Within ML-r2SCAN+U shifted to the HSE06 gap, BaAlFeO6 [C2] is found to have a Abbe number of 7.0.
Within ML-r2SCAN shifted to the HSE06 gap, FO12Sr5V3 [P6_3/m, no. 176] is found to have a Abbe number of 35.6.